A machine-learned model estimated all of the following values to approximate the stated functional; they are not calculations or measurements. Some random noise has been added.

According to ML-HSE06, the pair binding energy (neutral defects, isolated defects minus complex) for substitutional Be paired with Mo at an interstitial site in Ge (germanium) equals 1.8 eV.
The ML-r²SCAN+rVV10 result for the relaxed film-substrate work of separation of baddeleyite-structured ZrO2 (-111) covered first with 9.8 atoms/nm² of C and then with Re (0001) (remark: this method failed a lab check: a work of adhesion's change between two substrates) is 1.3 J m⁻².
Going by ML-HSE06, the neutral complex binding energy for the nearest-neighbour pair of Pd substituting for W and a single Se vacancy in single-layer WSe2 should be about 2.0 eV.
The ML-HSE06 functional places the binding energy (neutral defects, energy released on pairing) for substitutional cadmium neighboring substitutional copper in Si at 1.30 eV.
ML-r²SCAN puts the bulk-to-interface segregation energy for the Cl interstitial at the junction of LaZn and Si (100) (remark: an idealized interface) at -6.3 eV.
